Properties predicted by machine learning (not calculations):

According to ML-HSE06, a (100)-oriented SmRhTe surface (F-43m) (from the bulk band edges) (remark: 4f levels left out) has an E_vac − E_VBM of 3.8 eV.
According to ML-HSE06, a (10-14)-oriented SrSn(GaO3)2 surface (R-3) (from the bulk band edges) has an E_vac − E_VBM of 7.9 eV.
According to ML-HSE06, a (01-15)-oriented Ra2AcSbO6 surface (R-3) (from the bulk band edges) has an E_vac − E_VBM of 6.0 eV.
At the ML-r²SCAN level, a (121)-oriented Ba2CrO4 surface (Pnma) (from the bulk band edges) shows an E_vac − E_VBM of 3.8 eV.
According to ML-r²SCAN+rVV10, a (11-20)-oriented Cd2SSe surface (P3m1) (from the bulk band edges) has an E_vac − E_VBM of 6.1 eV.
At the ML-r²SCAN level, a (112)-oriented RbIn3P2S2 surface (P-4m2) (from the bulk band edges) shows an E_vac − E_VBM of 5.2 eV.
According to ML-HSE06, a (141)-oriented AgPO3 surface (P2_1/m) (from the bulk band edges) has an E_vac − E_VBM of 7.8 eV.
At the ML-r²SCAN level, a (10-10)-oriented Ag2TcF6 surface (P-3m1) (from the bulk band edges) shows an E_vac − E_VBM of 6.7 eV.
At the ML-HSE06 level, the (100) surface of K3NdNb2O8 (P21/m) (from the bulk band edges) (remark: 4f levels left out) shows an E_vac − E_VBM of 5.7 eV.
At the ML-HSE06 level, a (011)-oriented PdHf15O32 surface (P1) (from the bulk band edges) shows an E_vac − E_VBM of 7.5 eV.
At the ML-HSE06 level, a (100)-oriented MoO2Cl2 surface (Cc) (from the bulk band edges) shows an E_vac − E_VBM of 8.8 eV.
At the ML-r²SCAN+rVV10 level, a (110)-oriented Ba2BiSbS5 surface (Cmc2_1) (from the bulk band edges) shows an E_vac − E_VBM of 4.4 eV.
At the ML-r²SCAN level, the (012) surface of Ag2CdSiTe2S2 (Fmm2) (from the bulk band edges) shows an E_vac − E_VBM of 5.3 eV.
According to ML-HSE06, a (010)-oriented K22CeAl7F47 surface (P-1) (from the bulk band edges) has an E_vac − E_VBM of 7.2 eV.
At the ML-HSE06 level, a (121)-oriented CuCd2GaS4 surface (I-4) (from the bulk band edges) shows an E_vac − E_VBM of 6.1 eV.
At the ML-r²SCAN level, a (010)-oriented C4H9NaO7 surface (P-1) (from the bulk band edges) shows an E_vac − E_VBM of 6.1 eV.